Estimates from a network trained on simulations for possibly hypothetical materials.

## tetragonal ScPt3B (space group P-4n2)
ML-r2SCAN meta-GGA results
ε_2 at 5 eV excluding the intraband (Drude) term: 9

## Ge2Sb2Te5(0001)/cubic ZnS(111)A interface, coincidence cell 2
ML-r²SCAN+rVV10 with HSE06 band edges results
CBO (Ge2Sb2Te5 relative to ZnS): -2.3 eV

## monoclinic TlFeCO4 (space group P21/m)
ML-r²SCAN+U shifted to the HSE06 gap results
Abbe number: 11

## monoclinic KAgZrSeTe2 (space group P21/m)
ML-r²SCAN with spin–orbit coupling results
r2SCAN band gap with spin-orbit coupling: 0.1 eV

## AlxGa1−xAs (x = 0.4375)/AlAs1−xSbx (x = 0.25) on AlAs0.875Sb0.125(001)
ML-HSE06 with spin–orbit coupling results
predicted band gap of Al0.4375Ga0.5625As: 1.7 eV

## hexagonal Ag11S2ICl6 (space group P63/m)
ML-r²SCAN shifted to the HSE06 gap results
theoretical maximum power conversion efficiency of a 0.5 μm thick solar cell from direct absorption: 17 %

## trigonal Sc3ZnMo3Ir10 (space group P-31m)
ML-r2SCAN meta-GGA results
ρλ along the worst axis: 24 ×10⁻¹⁶ Ω m²

## triclinic Ba12TeSe3S4O4 (space group P-1)
ML-r²SCAN with spin–orbit coupling results
spin-splitting parameter α of the conduction band: 0.000 eV Å

## monoclinic SiH4CSeO (space group P21/c)
ML-r²SCAN+rVV10 shifted to the HSE06 gap results
long-wavelength birefringence: 0.12

## trigonal BaSiWO6 (space group P312)
ML-r2SCAN meta-GGA results
frequency of the strongest IR mode: 558 cm^-1

## BiOCl(001) on VB2(10-11)
ML-r²SCAN+rVV10 results
minimum interfacial distance: 2.7 angstrom

## YRh2(111) on Pt2B(0001)
ML-r²SCAN+rVV10 results
interfacial contact potential: -2.1 eV

## tetragonal NbPd9Bi2 (space group P4/mmm)
ML-r2SCAN meta-GGA results
ε_2 at 5 eV excluding the intraband (Drude) term: 7.2

## hexagonal DyPdIn (space group P-62m)
ML-r2SCAN meta-GGA results
Debye characteristic temperature from the first moment of the phonon spectrum: 200 K

## tetragonal Mg5PdIn4 (space group P4/mmm)
ML-r2SCAN meta-GGA results
modulus of hydrostatic compression: 51 GPa

## InxGa1−xAs (x = 0.0625)/MgS on Ge(110)
ML-HSE06 with spin–orbit coupling results
predicted band gap of In0.0625Ga0.9375As: 1.2 eV

## monoclinic GaAs3O9 (space group Cc)
ML-r²SCAN+U results
hole density-of-states effective mass: 9 m₀

## K4La3BiS8 (space group R-3m)
ML-r²SCAN+rVV10 results
n-type DOS effective mass: 1.4 m₀

## monoclinic Ru2Te2Se (space group P21)
ML-r²SCAN+rVV10 results
lowest energy among non-FM spin configurations, referenced to FM: -2 meV per magnetic atom

## monoclinic Ca2Hf5Ti5C12 (space group C2/m)
ML-r2SCAN meta-GGA results
hyperbolic bandwidth: 0.00 eV

## triclinic AgRa3InO5 (space group P1)
ML-r2SCAN meta-GGA results
minimum lattice contribution to the thermal conductivity: 0.56 W/m·K

## monoclinic CaSc2Ni (space group P21/m)
ML-r2SCAN meta-GGA results
lowest plasmon energy: 12 eV

## Cs5NaAl3SiF19 (space group Cc)
ML-r²SCAN shifted to the HSE06 gap results
Abbe number: 110

## tetragonal Sc2Cr5Ni10Pd3 (space group P4/nmm)
ML-r2SCAN meta-GGA results
current spin polarization: 0 %